Approximate values from a learned model for known or invented materials

crystal  symmetry  case  functional  remark  result
NaZr2N3  P-62m  (30-31) surface  ML-r²SCAN  -  E_vac − E_VBM 3.93 eV
sodium protactinium oxide NaPa₃O₈  P3̄m1  (101̄0) slab  ML-r2SCAN+rVV10  -  E_vac − E_VBM 6.32 eV
a-SiO₂/a-HfO₂ heterostructure with a ternary oxide interlayer of 75 cation% V and 25 cation% Ti  -  -  ML-r²SCAN  a learned potential made the glass; this method failed a lab check; the HfO2 is largely crystalline  threshold voltage shift -0.220 V
GeSi₄H₂Cl  C2/m  -  ML-r²SCAN  -  r2SCAN electronic dielectric constant 6.70